Estimates from a network trained on simulations for known or invented materials (not first-principles results).

With ML-r2SCAN+rVV10, we obtain for Rb2TlGe3I9 (R3m, no. 160) a hole mass of 0.33 m_e.

Calculations on Mn(BrO2)2·6H2O (P42/nmc, no. 137) with ML-r2SCAN+rVV10 yield a hole mass of 23.2 m_e.

With ML-r2SCAN, averaged at 300 K, over all directions, we obtain for Y3Ag9Sn2Pb4O21 (P63/m) a mean hole mass of 3.7 mₑ.

With ML-r2SCAN+U, we obtain for MgNiAl4O8 (R3m, no. 160) a hole mass of 8.5 m_e.

With ML-r2SCAN+rVV10, we obtain for RbNbBr3Cl3 (R3m, no. 160) a hole mass of 1.74 m_e.

Calculations on MnH2P2O7 (C2/c) with ML-r2SCAN+U yield a hole mass of 13.8 m_e.

With ML-r2SCAN+rVV10, we obtain for K3BiCl6 (P21/c) a hole mass of 7.6 m_e.

With ML-r2SCAN+U, we obtain for MnCuB4O8 (P21, no. 4) a hole mass of 14.6 m_e.